orthorhombic AgFe11O17 in Cmcm / ML-r²SCAN / m_e*: 6.2 mₑ